Values estimated by a neural network for materials that may not exist:

[ML-r2SCAN+U] BaCuTa₂O₇ [P-1, triclinic]: mean-field transition temperature T_MF = 32 K
[ML-r2SCAN+rVV10] Fr2AgCl7 [I4/mmm]: calculated density = 4.29 g cm⁻³
[ML-r2SCAN+U shifted to the HSE06 gap] Ba2YCu2MnO7 [Ima2]: photon energy at which the direct absorption coefficient reaches 10 μm⁻¹ = 2.63 eV
[ML-DFT (r2SCAN)] SrMgNi₂Au₂ [P-3m1, trigonal]: shear wave velocity = 1.95 km/s